Ba2NCl (R-3m) by ML-DFT-r2SCAN → r2SCAN electronic dielectric constant 4.78
junction between PbZr0.25Ti0.75O3 and K0.5Ag0.5NbO3 (substrate: BiSc0.75In0.25O3(001)) by an ML model of a dielectric-dependent hybrid+SOC (remark: this method failed a lab check) → valence band offset of the first layer with respect to the second layer 0.51 eV
orthorhombic Sn6AgIn3Mg6 (Immm, orthorhombic) by ML-DFT-r2SCAN → ΔHf -0.02 eV atom⁻¹
monoclinic Ge3Sb4Se9S3 (Pc, monoclinic) by ML-DFT-r2SCAN → ΔHf -0.31 eV atom⁻¹
crystalline Zr3AlC4 electrode on SiO2 by ML-DFT-r2SCAN (remark: a learned potential made the glass) → unrelaxed interfacial separation energy per unit area 2.22 J m⁻²
monoclinic Mo2YO6 (C2/m, monoclinic) by ML-r2SCAN+U → estimated VBM–CBM gap 1.18 eV
SiO2-Ta2O5-Sc2O3 glass (molar ratio 79.5:15.7:4.8) by ML-DFT-r2SCAN (remark: a learned potential made the glass) → estimated energy gap including band tails 4.02 eV
rhombohedral Zn2SrO3 (R-3m, rhombohedral) by ML-DFT-r2SCAN (remark: without LO-TO splitting) → highest Γ-point phonon frequency 571 1/cm
melilite-type MgBa2Ge2O7, bromine interstitial (Br_i), defect formation energy minimized over growth conditions by ML-r2SCAN with HSE06 band edges (remark: further charges may be stable) → formation energy with the Fermi level at midgap 2.74 eV
LaY2Pt9 (R-3m) by ML-DFT-HSE06 → estimated VBM–CBM gap 0.00 eV
Co2GeO4 (Pnma), (100) surface, from the bulk band edges by ML-DFT-HSE06 → valence band maximum below the vacuum level 5.95 eV
Ga2O3-In2O3-SnO2 glass (34.7 mol% SnO2 and 29.8 mol% In2O3, balance Ga2O3) by ML-r2SCAN+rVV10 (remark: a learned potential made the glass) → formation energy -1.87 eV atom⁻¹
monoclinic VNaK2F6 (C2/m, monoclinic) by ML-r2SCAN+U (remark: without LO-TO splitting) → highest Γ-point phonon frequency 557 1/cm
CrSi–4H-SiC(0001) interface by ML-DFT-r2SCAN → interfacial energy γ 2.29 J m⁻²
(100) cubic GaPtPdSc surface (F-43m, cubic) by ML-RPBE → CH3 adsorption energy using the revised PBE functional of Hammer, Hansen and Nørskov 0.78 eV
rhombohedral ZnMgO2 (R-3m, rhombohedral), aluminum incorporated on the zinc sublattice (Al_Zn) by ML-DFT-HSE06 (remark: further charges may be stable) → charge-state transition level (+1/0) referenced to the VBM 4.47 eV